Estimated by a model fitted to DFT

* m-zirconia, vacancy–N defect pair (Va_Zr–N_i): ML-HSE06 binding energy of the complex for Va_Zr′′ + N_i^• ⇌ (Va_Zr-N_i)′ (energy cost of separating the pair) 4.39 eV
* wurtzite beryllium oxide, As_i diffusion, q = +1: surrogate r2SCAN migration barrier 1.26 eV
* θ-alumina, Ta_i diffusion, q = +1: ML-predicted HSE06 migration barrier 1 eV
* m-hafnium oxide, La–Mn defect pair (La_Hf–Mn_i): ML-estimated HSE06 (remark: shallow levels aren't counted) (0/−1) defect level above the top of the valence band 3.71 eV
* wurtzite gallium nitride, Al–Zr defect pair (Al_Ga–Zr_Ga): surrogate HSE06 binding energy of the complex for neutral pair from neutral constituents (energy cost of separating the pair) 0.01 eV
* β-silicon nitride, Mn–S defect pair (Mn_Si–S_N): ML-estimated HSE06 (remark: shallow levels aren't counted) (−2/−3) defect level above the top of the valence band 5.6 eV
* zinc-blende gallium arsenide, Sc_i diffusion, q = +1: estimated r2SCAN migration barrier 1.44 eV
* 2H-aluminum nitride, Cl–N defect pair (Cl_i–N_i): ML-HSE06 binding energy of the complex for Cl_i^• + N_i^× ⇌ (Cl_i-N_i)^• (energy cost of separating the pair) 1.25 eV
* β-Ga2O3 (C2/m), F on O's site next to Sc on Ga's site: surrogate HSE06 binding energy of the complex for neutral pair from neutral constituents (energy cost of separating the pair) 0.08 eV
* α-tin monoxide, Ga–Na defect pair (Ga_Sn–Na_i): surrogate HSE06 binding energy of the complex for Ga_Sn′ + Na_i^• ⇌ (Ga_Sn-Na_i)^× (energy cost of separating the pair) 0.42 eV
* ZB indium phosphide, Sn–Y defect pair (Sn_In–Y_In): ML-estimated HSE06 binding energy of the complex for Sn_In^• + Y_In^× ⇌ (Sn_In-Y_In)^• (energy cost of separating the pair) 0 eV
* disilicon dinitride oxide (Cmc21), Se–Y defect pair (Se_N–Y_Si): surrogate HSE06 (remark: shallow levels aren't counted) (0/−2) defect level above the top of the valence band 5.61 eV
* α-quartz silica, diffusion of O-site N via O vacancies, q = +3: ML-predicted HSE06 migration barrier 3.49 eV
* rock-salt magnesium oxide, N–Zr defect pair (N_O–Zr_Mg): ML-predicted HSE06 (remark: shallow levels aren't counted) (0/−1) defect level above the top of the valence band 6.29 eV
* alpha-quartz germanium dioxide (P3121), P–K defect pair (P_O–K_i): ML-predicted HSE06 (remark: shallow levels aren't counted) (+3/+2) defect level above the top of the valence band 0.93 eV
* boron nitride (F-43m), Ba–Ba defect pair (Ba_B–Ba_B): ML-predicted HSE06 binding energy of the complex for Ba_B^× + Ba_B^× ⇌ (Ba_B-Ba_B)^× (energy cost of separating the pair) 1.64 eV